# Estimates from a network trained on simulations (not simulated directly)

ML-DFT-r2SCAN run on Ca₂HfAg₆Ge₂O₁₁ (space group P1̄), neutral Ge vacancy (VGe), Ge-rich finished: ΔE_f = 8.15 eV
ML-r2SCAN with HSE06 band edges run on TaV2 on Ge(001) (remark: this method failed a lab check) finished: electron Schottky barrier = 0.55 eV
ML-DFT-r2SCAN run on Ga₃Sc₅O₁₂ (space group Ia3̄d) finished: average lattice thermal conductivity κ_L at 300 K without isotope scattering (Boltzmann transport equation, r2SCAN) = 6.3 W m-1 K-1
ML-DFT-r2SCAN run on amorphous S96Mg4 oxide (remark: a learned potential made the glass) finished: estimated E_g including tail states = 4.03 eV
ML-DFT-HSE06 run on NaPrO₂ (space group R3̄m), (101̄7) surface plane, from the bulk band edges (remark: 4f levels left out) finished: VBM depth below vacuum = 5.04 eV
ML-DFT-PBEsol run on Er₄BN₃ (space group P6₃/mmc), (202̄1) surface plane finished: WF = 2.74 eV
ML-DFT-r2SCAN run on CdHf₂O₅ (space group Cmcm), single Hf ↔ Cd site swap, charge: 0 finished: defect formation energy E_form of a closely spaced antisite pair = 0.57 eV
ML-DFT-r2SCAN run on TbOs₄B₄ (space group P4₂/n) finished: formation energy per atom = -0.43 eV per atom
ML-r2SCAN+rVV10 with HSE06 band edges run on tungsten trioxide (010) (monoclinic tungsten trioxide type)–antimony (0001) interface finished: electron Schottky barrier = 0.17 eV
ML-r2SCAN+rVV10 run on monolayer α-In₂Se₃ (tetrahedral indium down) supported on zirconium (0001) finished: unrelaxed separation energy per unit area = 5.83 J/m²
ML-r2SCAN+rVV10 with HSE06 band edges run on TiGaO₃ (space group P3̄1m), O vacancy (VO), under the most favorable growth conditions for the defect (remark: further charges may be stable) finished: formation energy for E_F in the middle of the band gap = 1.46 eV
ML-DFT-r2SCAN run on V2Pd3 (space group I4/mmm), (001) surface finished: WF = 4.37 eV